junction between YGa₀.₇₅Sc₀.₂₅O₃ and LaAl₀.₇₅Ga₀.₂₅O₃ (substrate: YGa₀.₇₅Sc₀.₂₅O₃(001)) / an ML model of a dielectric-dependent hybrid+SOC (remark: this method failed a lab check) / valence band offset of the first layer with respect to the second layer: -0.16 eV